Approximate values from a learned model for possibly hypothetical materials (not simulated directly)

Pt3In/Ge(111) interface / ML-r²SCAN with HSE06 band edges (remark: this method failed a lab check) / electron barrier height 0.73 eV
CrSi/Si(100) interface / ML-r²SCAN with HSE06 band edges (remark: this method failed a lab check) / electron barrier height 0.59 eV